Learned estimates of DFT results for possibly hypothetical materials:

With ML-r2SCAN, we obtain for Ti<sub>4</sub>AlN<sub>2</sub> (Cmcm) a states at the Fermi level of 0.437 per eV per atom.
Calculations on Sr<sub>4</sub>Y<sub>3</sub>MgCr<sub>2</sub>Te<sub>12</sub> (R-3m) with ML-r2SCAN+rVV10 yield a states at the Fermi level of 0.161 per eV per atom.